Task: estimate the ML-r2SCAN+rVV10 result for scandium(III) telluride (space group No. 11).
Answer: zero-point energy (ZPE) 25.4 meV atom⁻¹

Q: What does ML-DFT (r2SCAN) give for tin niobate (space group No. 9)?
A: The energy of the next conduction band above the lowest one is 0.11 eV.